| crystal | space group | case | theory | remark | result |
|---|---|---|---|---|---|
| rhombohedral Cu$_9$In$_2$Y(0001) | R$\bar{3}$m, rhombohedral | - | ML-RPBE | - | E$_{ads}$(H) from RPBE -0.26 eV |
| tetragonal AgZrTi | P4/nmm, tetragonal | - | ML-PBEsol+SOC | - | room-temperature resistivity 33.3 micro-ohm cm |
| Nb3B2 | P4/mbm | (100) surface | ML-DFT-r2SCAN | - | electron work function 3.78 eV |
| amorphous Ni63Co19Zr18 | - | - | ML-DFT-r2SCAN | a learned potential made the glass | density 8.51 g/cm^3 |